# Estimates from a network trained on simulations (not simulated directly)

Within ML-r2SCAN, InAlSnO5 [P63mc, No. 186] is found to have a mean κ_lat at 300 K with no phonon–isotope scattering (r2SCAN phonon BTE) of 17 W m-1 K-1.
Within ML-r²SCAN+rVV10, monolayer MoSSe (Se side down) on Ta2Se is found to have an unrelaxed W_sep of 0.3 J/m^2.
The (001) surface of Re2O7 [P212121] was studied in ML-r2SCAN, where its IP equals 9.1 eV.
Within ML-r²SCAN+rVV10 with HSE06 band edges, LaPt2(110)/BiOI(001) (remark: this method failed a lab check) is found to have an E_c − E_F at the interface of -0.5 eV.
Mg2Ag3O5 [Cc, No. 9] was studied in ML-r2SCAN, where its effective mass (holes) equals 2.9 mₑ.
Within ML-r²SCAN with HSE06 band edges, ScSn2 in contact with Si(110) (remark: this method failed a lab check) is found to have an E_c − E_F at the interface of 0.4 eV.
Ca2Gd2O5 [P-3, No. 147] was studied in ML-r²SCAN+U, with HSE06's ε∞, where its static dielectric constant κ equals 18.
Ti6Ru8Sb3 [P3m1, No. 156] was studied in ML-r2SCAN, where its compression modulus equals 208 GPa.
Within ML-r2SCAN, the (210) surface plane of Zn2GeO4 [Pnma, No. 62] is found to have an IP of 7.4 eV.
a Pd(111) coating on B-terminated ScB2(11−21) was studied in ML-r²SCAN+rVV10 (remark: this method failed a lab check), where its interface separation energy equals 4.4 J/m^2.
P-4m2 CdZnTe2(100) [zincblende (110)] on P4mm BaTiO3(110) was studied in ML-r²SCAN+rVV10 with HSE06 band edges, where its valence-band edge of CdZnTe2 above that of BaTiO3 equals 2.6 eV.
Ca2Hf3S8 [Pbam] was studied in ML-r²SCAN+rVV10, where its rigidity modulus equals 24 GPa.